Rough figures, taken from calculations and perturbed at random

The Fe_Ga-Ge_Ga complex in beta-Ga2O3 (space group C2/m) was studied in approximate HSE06, where its binding energy (positive if they attract) (Fermi level at the conduction band's bottom) equals 0.63 eV.
Within approximate HSE06, Si at a site normally held by Hf immediately neighbouring an interstitial F atom in monoclinic HfO2 (space group P21/c) (remark: Si_Hf–F_i(+2) can rearrange into a lower defect; Si_Hf–F_i can rearrange into a lower defect; the host may rearrange around Si_Hf–F_i(+2); F_i(+1) can rearrange into a lower defect; F_i can rearrange into a lower defect) is found to have a binding energy of the pair in charge state +2 of -0.16 eV.
Si substituting for Al in the first coordination shell of a vacant O site in θ-Al2O3 was studied in approximate HSE06 (remark: Si_Al–v_O(-4) can rearrange into a lower defect; some electrons of Si_Al–v_O(-4) may be the host's own; Si_Al–v_O(-4) may not be converged), where its binding energy (attraction positive) for Si_Al(-1) + v_O(-1) + 2 e⁻ → Si_Al–v_O(-4) equals 1.29 eV.
Within approximate HSE06, Sn occupying one Si site adjacent to In substituting for Si in diamond cubic Si (space group Fd-3m) is found to have an association energy for In_Si(-1) + Sn_Si(0) → In_Si–Sn_Si(-1) of -0.27 eV.
The 1NN complex of the Mg-on-Zn substitution with substitutional Ag on the Zn site in wurtzite ZnO was studied in approximate HSE06, where its charge-conserving binding energy for Ag_Zn(+1) + Mg_Zn(0) → Ag_Zn–Mg_Zn(+1) equals 0.24 eV.
Within approximate HSE06, a complex of the C-on-O substitution and the O vacancy at nearest-neighbour separation in α-quartz SiO2 (space group P3221) (remark: C_O–v_O(+1) has rearranged away from the named sites) is found to have a binding energy of the +1 complex of 3.1 eV.
The Be_Si-Sc_Si complex in 4H-SiC (space group P63mc) was studied in approximate HSE06 (remark: Be_Si–Sc_Si can rearrange into a lower defect), where its binding energy of the neutral pair equals 1.14 eV.
Within approximate HSE06, a complex of one Mg atom in place of a host Ga atom and substitutional Ga on the As site at nearest-neighbour separation in zinc-blende GaAs is found to have a binding energy (attraction positive) for Ga_As(-1) + Mg_Ga(-1) → Ga_As–Mg_Ga(-2) of -0.16 eV.
The nearest-neighbour pair of the Zr-on-Y substitution and the Y vacancy in bixbyite Y2O3 was studied in approximate HSE06, where its neutral binding energy equals 3.64 eV.
Within approximate HSE06, substitutional B on the Ga sublattice paired with Ca replacing a Ga atom in α-GaN is found to have an association energy for B_Ga(0) + Ca_Ga(-1) → B_Ga–Ca_Ga(-1) of 0.17 eV.
One Ti atom in place of a host Hf atom as a nearest neighbour of B at a site normally held by Si in hafnon (HfSiO4) was studied in approximate HSE06, where its binding energy of the -2 complex equals -0.57 eV.